Estimates only: a machine-learned model predicted what each named method would give, and no value below is a calculation or measurement. Some random noise has been added.

For a system consisting of the interface between TiN(001) and Nb₂O₅(111) (B-type pentoxide type) containing chlorine at a coverage of 1/3 ML (remark: not checked against measurements), the ML-r2SCAN meta-GGA work of separation is 0.2 J/m^2.
Turning to S on Ge's site next to Zr on Si's site in zinc-blende SiGe (F-43m, an ordered alloy), the ML-HSE06 hybrid DFT E_bind for neutral pair from neutral constituents (energy released on pairing) amounts to 1.95 eV.
The short answer is that the ML-r2SCAN+rVV10 impurity-modified work of separation for Ru(0001) in contact with BaO-terminated BaZrO₃(001) (cubic perovskite type) across an interface containing chromium at a coverage of 0.53 ML (remark: this method failed a lab check: a work of adhesion's change between two substrates) is 1.6 J/m^2.
The cluster binding energy (isolated neutral vacancy and dopants minus the neutral cluster) for a vacancy with one Zn and two Mg on neighbouring lattice sites in Si, according to ML-HSE06 hybrid DFT, is 5.8 eV.
With ML-r2SCAN meta-GGA, the relaxed work of separation (cost per unit area of detaching the film, with the impurity on the more favourable face) for the Pd(001)/HfO₂(210) (polar orthorhombic hafnia structure) boundary decorated with a sheet density of 1.3e15 sulfur atoms per cm² (remark: not checked against measurements) is 0.2 J/m^2.
Estimated relaxed separation work for the Co(0001)/ZrO₂(101) (tetragonal zirconia structure) interface after the addition of fluorine at a coverage of 2/3 ML (remark: this method failed a lab check: a work of adhesion's change between two substrates) (ML-r2SCAN+rVV10): 1.2 J/m^2.
The pairing energy (neutral pair from neutral constituents, positive means attraction) that ML-HSE06 hybrid DFT assigns to the ruthenium–platinum complex (Ru_i–Pt_Ge) in α-Ge is 1.46 eV.
